Surrogate-model predictions for real and hypothetical materials (not first-principles results).

With ML-HSE06, we obtain for Ta3AgY12O28 in P2, no. 3 an estimated band gap of 1.84 eV.
Calculations on MgGa2O4 in Fd-3m with ML-G0W0 with spin-orbit coupling yield an estimated band gap of 6.04 eV.
Calculations on NbAs8InGa6 in P-42m, no. 111 with ML-HSE06 yield an estimated band gap of 0.45 eV.
With ML-HSE06, we obtain for BiInZrCaS6 in Ima2, no. 46 an estimated band gap of 2.12 eV.
With ML-HSE06, we obtain for Na2Se in R-3m, no. 166 an estimated band gap of 2.82 eV.
With ML-HSE06, we obtain for Al8SnNa15P in Cmcm, no. 63 an estimated band gap of 0.00 eV.
With ML-HSE06, we obtain for CrPbRbCl6 in P312, no. 149 an estimated band gap of 3.50 eV.
With ML-HSE06, we obtain for RuSb2O6 in P42/mnm, no. 136 an estimated band gap of 0.06 eV.
With ML-HSE06, we obtain for CoRh2O4 in Pnma an estimated band gap of 2.44 eV.
Calculations on Ga8Mg2Ge58As7P5 in P2/m, no. 10 with ML-DD-RSH-CAM with spin-orbit coupling yield an estimated band gap of 0.60 eV.
With ML-HSE06, we obtain for Pt3Cr2Co3O12 in Ia-3d, no. 230 an estimated band gap of 1.23 eV.
Calculations on La2NiPdO6 in C2/m with ML-HSE06 yield an estimated band gap of 2.63 eV.
With ML-HSE06, we obtain for AuRaF6 in P-1, no. 2 an estimated band gap of 2.63 eV.
With ML-HSE06, we obtain for InPtCuZr in I-4m2, no. 119 an estimated band gap of 0.00 eV.
Calculations on YTeCl in P3m1, no. 156 with ML-HSE06 yield an estimated band gap of 2.35 eV.
With ML-HSE06+D3, we obtain for CsCuPoTe3 in P212121 an estimated band gap of 1.00 eV.